Surrogate-model predictions

## I4/mmm NbPd3(112) on Pm-3m NdHg(110)
ML-r2SCAN+rVV10 results
interface separation energy: 2.8 J m⁻²

## IrO2(100) on top of LiZnP(110)
ML-r2SCAN+rVV10 results
remark: this method failed a lab check: work of separation
interface separation energy: 2 J m⁻²

## Ni3P(110) on top of RuAl(100)
ML-r2SCAN+rVV10 results
interface separation energy: 4.6 J m⁻²

## Zr2Se(110) on top of tetragonal HfO2(100)
ML-r2SCAN+rVV10 results
remark: this method failed a lab check: work of separation
interface separation energy: 2.4 J m⁻²

## LaOF(101) on top of SrHCl(001)
ML-r2SCAN+rVV10 results
interface separation energy: 0.3 J m⁻²

## Pm-3m MgAu(111) on P6/mmm YSi2(10-11)
ML-r2SCAN+rVV10 results
interface separation energy: 1.7 J m⁻²

## I4/mcm Cr5B3(001) on I4/mcm AgAuF4(100)
ML-r2SCAN+rVV10 results
remark: this method failed a lab check: work of separation
interface separation energy: 4.6 J m⁻²

## Pd20Te7(11-20) on top of SrHg(100)
ML-r2SCAN+rVV10 results
interface separation energy: 2.3 J m⁻²

## P63/mmc Re(10-10) on F-43m CdTe(110)
ML-r2SCAN+rVV10 results
remark: this method failed a lab check: work of separation
interface separation energy: 1.8 J m⁻²

## HfGeO4(001) on top of tetragonal ZrO2(100)
ML-r2SCAN+rVV10 results
interface separation energy: 2.5 J m⁻²

## Immm V3B4(112) on Fddd RuAl2(001)
ML-r2SCAN+rVV10 results
remark: this method failed a lab check: work of separation
interface separation energy: 3.7 J m⁻²

## Nb5B6(010) on top of Ca(110)
ML-r2SCAN+rVV10 results
interface separation energy: 2.1 J m⁻²

## Pnma CaSnO3(010) on Pm-3m SrTiO3(110)
ML-r2SCAN+rVV10 results
interface separation energy: 1.9 J m⁻²

## P63/mmc V2AlC(10-10) on Pm-3m YbHg(110)
ML-r2SCAN+rVV10 results
interface separation energy: 1.9 J m⁻²

## P-6m2 ZrTe(10-10) on I4/mmm In(001)
ML-r2SCAN+rVV10 results
interface separation energy: 0.5 J m⁻²

## Th2N2Te(103) on top of Li3Sb(111)
ML-r2SCAN+rVV10 results
interface separation energy: 0.8 J m⁻²

## MoSi2(110) on top of LaCuOS(101)
ML-r2SCAN+rVV10 results
remark: this method failed a lab check: work of separation
interface separation energy: 1.4 J m⁻²

## SrPd5(11-21) on top of P(010)
ML-r2SCAN+rVV10 results
remark: this method failed a lab check: work of separation
interface separation energy: 2 J m⁻²

## Co2MnSi(111) on top of AlTi4N3(0001)
ML-r2SCAN+rVV10 results
interface separation energy: 4.9 J m⁻²

## NbTe2(10-1) on top of Ni2Ge(100)
ML-r2SCAN+rVV10 results
interface separation energy: 1.1 J m⁻²

## Fm-3m Rh(111) on Fm-3m ScAs(100)
ML-r2SCAN+rVV10 results
interface separation energy: 2.9 J m⁻²

## Sc2C(01-11) on top of Bi(01-12)
ML-r2SCAN+rVV10 results
interface separation energy: 1.8 J m⁻²

## HfRu(111) on top of CoGe2(111)
ML-r2SCAN+rVV10 results
interface separation energy: 3.9 J m⁻²

## AgI(111)B on top of ThSe2(001)
ML-r2SCAN+rVV10 results
interface separation energy: 0.6 J m⁻²

## CoSn(10-10) on top of PdCu3(100)
ML-r2SCAN+rVV10 results
interface separation energy: 3.2 J m⁻²

## LaH2(110) on top of Nb3S4(10-10)
ML-r2SCAN+rVV10 results
interface separation energy: 1.6 J m⁻²

## Cr(110) on top of Ti2InN(0001)
ML-r2SCAN+rVV10 results
interface separation energy: 4.3 J m⁻²

## Cmcm BaPdS2(010) on Cccm SrGa2Te4(010)
ML-r2SCAN+rVV10 results
interface separation energy: 0.7 J m⁻²

## CrB(010) on top of TiO(201)
ML-r2SCAN+rVV10 results
interface separation energy: 4.1 J m⁻²

## ZrTe5(010) on top of Pd3Te2(021)
ML-r2SCAN+rVV10 results
interface separation energy: 0.7 J m⁻²

## LiAlSi(110) on top of PbSe(110)
ML-r2SCAN+rVV10 results
interface separation energy: 1.1 J m⁻²

## Fd-3m LaRu2(111) on Ccce AuSn4(010)
ML-r2SCAN+rVV10 results
interface separation energy: 2.4 J m⁻²